These calculated values have been blurred a little, so none is exact

approximate HSE06 gives C at an O site next to C in place of one O atom in monoclinic ZrO2 (remark: a level of C_O–C_O may be missing) a transition level below conduction band (-2/-4) of 0.45 eV.